Estimates for ideal, clean interfaces

B2 TiTc (100) grown on hexagonal ZnO (10-10) | ML-estimated r2SCAN+rVV10 (remark: this method failed a lab check: work of separation) | W_sep: 2.55 J m-2